Predictions of a model fitted to DFT for real and hypothetical materials (not first-principles results).

When triclinic Pt₅Cu₅Zn₄Sc₂ [P1] is calculated with ML-DFT-r2SCAN, the bulk modulus is 158 GPa.

When the AlₓGa₁₋ₓAs (x = 0.75)–GaAs₁₋ₓPₓ (x = 0.5) heterointerface grown on InP(001) is calculated with ML-HSE06 + spin-orbit coupling (remark: this method failed a lab check), the electron barrier from the first layer into the second is -0.21 eV.

When orthorhombic Tm₂TeS₂ [Immm] is calculated with ML-G0W0 with spin-orbit coupling (remark: 4f levels left out), the predicted band gap is 2.95 eV.

We ran ML-r²SCAN+rVV10 on tetragonal AlInAs₂(100) [zincblende (110)] on an orthorhombic OsAs₂(010) substrate (remark: this method failed a lab check) and found that its work of separation is 1.51 J/m².

We ran ML-r²SCAN+rVV10 on monoclinic Sr₂GeI₂ [P2₁/m] and found that its bulk modulus is 22.7 GPa.

When a hydrogen monovacancy in hexagonal BMg₄Mn₂H₁₃ [P6₃/mmc] is calculated with ML-DFT-HSE06 (remark: further charges may be stable), the transition level above valence band (0/-1) is 2.58 eV.

We ran ML-DFT-r2SCAN on a neutral Hf vacancy in HfTi4Nb2 [R-3m] (Hf-rich) and found that its formation energy is 2.66 eV.

When selenium diffusing interstitially in rhombohedral YFrSe₂ [R3̄m] (path: the easiest) is calculated with ML-HSE06 on a learned potential's paths, the migration barrier is 0.31 eV.

We ran ML-r²SCAN+rVV10 with HSE06 band edges on R-3c IrF3(10-11) on I41/amd HfSiO4(101) and found that its valence offset (film less substrate) is 1.40 eV.

When triclinic TiCu₂Te₄ (1̄11) [P1] is calculated with ML-DFT-r2SCAN, the work function is 5.13 eV.

We ran ML-DFT-r2SCAN on Zr3B5Sb [P-6m2] and found that its formation energy is -0.85 eV per atom.

When tetragonal Ni₂NbGe₂ [P4/nmm] is calculated with ML-DFT-r2SCAN, the plasma frequency is 3.29 eV.

When monoclinic BeZn₇Sr₈O₁₆ [Cm] is calculated with ML-r²SCANh, the predicted band gap is 3.46 eV.

We ran ML-r²SCAN+rVV10 on a-Al-Si-O-N (cation ratio Al:Si = 51:49, N/(N+O) = 0.2) (remark: a learned potential made the glass) and found that its density is 2.83 g/cm³.

We ran ML-DFT-r2SCAN on a-Zn₀.₇₂Ga₀.₂₈Ox (remark: a learned potential made the glass) and found that its static dielectric constant is 12.1.

When orthorhombic AlPdRuY₂ [Imm2] is calculated with ML-DFT-r2SCAN, the formation energy is -0.73 eV per atom.

We ran ML-DFT-r2SCAN on rhombohedral Hf₂SiN (011̄5) [R3̄m] and found that its surface energy is 1.43 J/m².

We ran ML-DFT-r2SCAN on orthorhombic caesium permanganate [Pnma] and found that its mean electron effective mass is 9.7 electron masses.

We ran ML-r²SCAN+rVV10 on Rh2ZrS5 [C2/m] and found that its hole mass is 1.15 m_e.

We ran ML-DFT-r2SCAN on rhombohedral MgCd₃C₄O₁₂ (112̄3) [R3̄] and found that its surface energy is 0.62 J/m².

We ran ML-r²SCAN+rVV10 on trigonal GeNbSbO₆ [P3] and found that its hole mass is 1.08 m_e.

We ran ML-DFT-r2SCAN on a-Si-Mg-O-N (cation ratio Si:Mg = 62:38, N/(N+O) = 0.06) (remark: a learned potential made the glass) and found that its formation energy is -2.79 eV/atom.

When orthorhombic TaCs₃Te₄ [Pnma] is calculated with ML-r²SCAN and r²SCAN+rVV10, the electronic permittivity is 4.48.

We ran ML-DFT-r2SCAN on amorphous Ni90Zr10 (remark: a learned potential made the glass; the modulus is about 15% above a fully relaxed glass's) and found that its Young's modulus is 126 GPa.